Output of a DFT surrogate for materials that may not exist (not calculations):

[ML-r2SCAN+rVV10] Al3Sc(111)/Ga-terminated Ti2GaC(0001) (211 MAX type) (remark: this method failed a lab check): work of separation (WoS) = 2.4 J m-2
[ML-r2SCAN+rVV10] Cr(110) on TiSi(001) (FeB structure) (remark: this method failed a lab check): work of separation (WoS) = 3.6 J m-2
[ML-r2SCAN+rVV10] Na(110)/Ta2O5(110) (B-type pentoxide type) (remark: this method failed a lab check): work of separation (WoS) = 1.2 J m-2
[ML-r2SCAN+rVV10] La(111)/Sr-terminated SrZrO3(010) (orthorhombic perovskite type) (remark: this method failed a lab check): work of separation (WoS) = 1.3 J m-2
[ML-r2SCAN+rVV10] Ta(110) on Nb2C(01−11) (anti-CdI2 structure) (remark: this method failed a lab check): work of separation (WoS) = 4.5 J m-2
[ML-r2SCAN+rVV10] Cu(001)/TiSi(001) (FeB type) (remark: this method failed a lab check): work of separation (WoS) = 3.1 J m-2
[ML-r2SCAN+rVV10] Pd(111)/TiSi(001) (FeB type) (remark: this method failed a lab check): work of separation (WoS) = 4.3 J m-2
[ML-r2SCAN+rVV10] Ga(010)/B-terminated W2B(001) (CuAl2 type) (remark: this method failed a lab check): work of separation (WoS) = 2.5 J m-2
[ML-r2SCAN+rVV10] NiAl(110)/VC(110) (rock salt type) (remark: this method failed a lab check): work of separation (WoS) = 3.9 J m-2
[ML-r2SCAN+rVV10] Sn(100) on Y2SiO5(−111) (X2 oxyorthosilicate structure) (remark: this method failed a lab check): work of separation (WoS) = 0.7 J m-2
[ML-r2SCAN+rVV10] Li(110)/KCl(110) (rock salt type) (remark: this method failed a lab check): work of separation (WoS) = 0.3 J m-2
[ML-r2SCAN+rVV10] Pt(111)/Mo2C(111) (ζ-Fe2N type) (remark: this method failed a lab check): work of separation (WoS) = 4.1 J m-2
[ML-r2SCAN+rVV10] W(110)/IrO2(100) (rutile type) (remark: this method failed a lab check): work of separation (WoS) = 4.8 J m-2
[ML-r2SCAN+rVV10] K(110)/BiOCl(001) (matlockite type) (remark: this method failed a lab check): work of separation (WoS) = 0.5 J m-2
[ML-r2SCAN+rVV10] In(101)/CdF2(110) (fluorite type) (remark: this method failed a lab check): work of separation (WoS) = 0.9 J m-2
[ML-r2SCAN+rVV10] Pt(111)/Ta-terminated TaN(0001) (tungsten carbide structure) (remark: this method failed a lab check): work of separation (WoS) = 6.3 J m-2